Q: What does ML-r2SCAN meta-GGA give for CaPdAgSi (calcium palladium silver silicide) [I-4m2]?
A: The predicted band gap is 0.00 eV.